Approximate values from a learned model for materials that may not exist:

Calculations on Al$_{55}$Se$_{45}$ glass with ML-r2SCAN meta-GGA (remark: a learned potential made the glass) yield a static dielectric constant of 10.1. Calculations on NaCa$_8$Cu$_3$(NbO$_4$)$_7$(SO$_4$) (P1, triclinic) with ML-r2SCAN+U, with HSE06's ε∞ yield a static dielectric constant of 20.0. With ML-r2SCAN meta-GGA, we obtain for a (10-12)-oriented Ga$_4$Ni$_3$Bi$_{12}$Mo$_4$Pd surface (P6$_3$/mmc, hexagonal) a work function of 4.20 eV. Calculations on a (001)-oriented Na$_3$BO$_3$ surface (Pnma, orthorhombic) with ML-r2SCAN+U yield an ionization potential of 3.53 eV. With ML-r2SCAN meta-GGA, we obtain for KBi$_2$CuTe$_4$ (Cmc2$_1$, orthorhombic) a static dielectric constant of 72. With ML-r2SCAN+rVV10, we obtain for the TiSi$_2$(010) (C49 type)–Cu(001) interface (remark: this method failed a lab check) a work of separation of 3.12 J/m². Calculations on amorphous Sb13Si4Te51Se32 with ML-r2SCAN+D3 (remark: a learned potential made the glass) yield a formation energy of -0.02 eV/atom. Calculations on KCoCr$_2$O$_8$ (P-1, triclinic) with ML-HSE06 hybrid DFT yield an estimated band gap of 2.99 eV. Calculations on K$_9$BiTe$_6$ (I4/m, tetragonal) with ML-r2SCAN+rVV10 yield a shear modulus of 8.8 GPa. With ML-r2SCAN+rVV10 with HSE06 band edges, we obtain for the tetragonal ZnSiAs$_2$(100)/high-temperature BaGeO$_3$(001) heterojunction a valence offset (film less substrate) of 3.29 eV. With ML-r2SCAN with HSE06 band edges, we obtain for Mg on H's site in Mg(OH)2 (P-3m1) (in the growth that favours it most) (remark: further charges may be stable) a formation energy with Fermi level in mid gap of 2.13 eV. With ML-r2SCAN meta-GGA, we obtain for a (102)-oriented Cu$_2$InSbSe$_4$ surface (I-42m, tetragonal) an ionization potential of 4.97 eV.